Machine-learning estimates, not calculations

crystal	theory	work of separation W_sep [J/m²]
cubic SrF2(111)/tetragonal TlInSe2(100) interface	surrogate r²SCAN+rVV10	0.25